amorphous Sb56In24Te20 was studied in ML-r2SCAN+rVV10 (remark: a learned potential made the glass), where its mass density ρ_m equals 6.2 g/cc.
Within ML-r²SCAN, the a-Al2O3–Pt3Tc interface, interfacial oxygen 4.5 nm⁻² (remark: a learned potential made the glass) is found to have an ideal work of separation with unrelaxed surfaces of 2.0 J m⁻².
The (0001) face of Au15Ca2Ho2 (space group No. 166) was studied in ML-r²SCAN, where its specific surface energy equals 0.9 J m⁻².
Within an ML model of the study of a defect (r2SCAN+rVV10, against HSE06's band edges), interstitial H in Be5Sb2Te4 (space group Pnma) (remark: further charges may be stable) is found to have a formation energy of the defect with the Fermi level at mid-gap, under growth conditions that favour it of 1.5 eV.
The (001) face of CrCuS4Zr (space group No. 3) was studied in ML-r²SCAN, where its ionization potential equals 5.6 eV.
The (105) surface of Si2CO6 (space group I41/amd) (from the bulk band edges) was studied in ML-HSE06, where its ionization potential equals 9.7 eV.
amorphous SiO2/HfO2 with a mixed-oxide dipole layer (75% Ba, 25% Yb) was studied in ML-r²SCAN (remark: a learned potential made the glass; this method failed a lab check; the HfO2 is largely crystalline), where its threshold-voltage change (ΔV_TH) equals -1.16 V.
CsHgSbSe3 (space group No. 36) was studied in ML-HSE06, where its estimated energy band gap equals 1.5 eV.